{"compound": "nickel manganese oxide (Ni2Mn3O8)", "space_group": "No. 2", "method": "ML-HSE06", "electronic permittivity": 6.16}
{"compound": "Na4Ga3Ge3O12Cl sodalite", "method": "ML-r2SCAN", "electronic permittivity by r2SCAN": 2.47}
{"compound": "CrP4O12", "space_group": "C2/c", "method": "ML-HSE06", "electronic permittivity": 3.34}
{"compound": "Zr3Sn5O16", "space_group": "Cmmm", "method": "ML-r2SCAN", "electronic permittivity by r2SCAN": 4.27}
{"compound": "Rb2GeO3", "space_group": "Cmcm", "method": "ML-HSE06", "electronic permittivity": 2.71}
{"compound": "Mg2Ge7O16", "space_group": "No. 117", "method": "ML-HSE06", "electronic permittivity": 3.12}
{"compound": "magnesium vanadium oxide (MgVO3)", "space_group": "No. 63", "method": "ML-r2SCAN+U and HSE06", "electronic permittivity": 2.96}
{"compound": "Na2BiNb2F14", "space_group": "C2/m", "method": "ML-HSE06", "electronic permittivity": 2.28}
{"compound": "FePtPaO6", "space_group": "P-31c", "method": "ML-HSE06", "electronic permittivity": 6.04}
{"compound": "Cs4SrSn3Se9", "space_group": "R3", "method": "ML-HSE06", "electronic permittivity": 4.53}
{"compound": "Sr6BiGa(BO3)6", "space_group": "No. 148", "method": "ML-HSE06", "electronic permittivity": 3.14}
{"compound": "Y3BeBS7", "space_group": "No. 173", "method": "ML-r2SCAN", "electronic permittivity by r2SCAN": 6.39}
{"compound": "BaBeF4", "space_group": "P4/nmm", "method": "ML-r2SCAN and r2SCAN+rVV10", "electronic permittivity": 2.21}
{"compound": "strontium zinc nickel fluoride (SrZnNi2F8)", "space_group": "No. 65", "method": "ML-r2SCAN+U and HSE06", "electronic permittivity": 2.22}
{"compound": "TiOSCl6", "space_group": "No. 2", "method": "ML-HSE06", "electronic permittivity": 3.26}
{"compound": "BaCu2O2", "space_group": "I41/amd", "method": "ML-r2SCAN", "electronic permittivity": 5.47}